Machine-learning estimates, not calculations

a film of Mg2Si(110) [Fm-3m] on MgF2(110) [P4_2/mnm] was studied in estimated r2SCAN+rVV10, where its work of separation equals 0.99 J/m². P63/mmc Zr(0001) on P63/mmc TiSe(10-10) was studied in estimated r2SCAN+rVV10, where its work of separation equals 2.46 J/m². a film of HfGeTe4(010) [Cmc2_1] on Cu3NbSe4(110) [P-43m] was studied in estimated r2SCAN+rVV10, where its work of separation equals 0.4 J/m². Within estimated r2SCAN+rVV10, Cmcm NiB(110) on Pm-3m TiRu(100) is found to have a work of separation of 5.4 J/m². a film of V3Sb(110) [Pm-3n] on ScAl3(100) [Pm-3m] was studied in estimated r2SCAN+rVV10, where its work of separation equals 4.18 J/m². Pm-3m RuAl(111) on P42/nmc HfO2(101) was studied in estimated r2SCAN+rVV10 (remark: this method failed a lab check: work of separation), where its work of separation equals 1.93 J/m². Within estimated r2SCAN+rVV10, a film of Ti2N(110) [P4_2/mnm] on Tl2O(0001) [R-3m] (remark: this method failed a lab check: work of separation) is found to have a work of separation of 1.61 J/m². Within estimated r2SCAN+rVV10, a film of Co2MnSi(211) [Fm-3m] on ZrIr3(100) [Pm-3m] is found to have a work of separation of 4.85 J/m².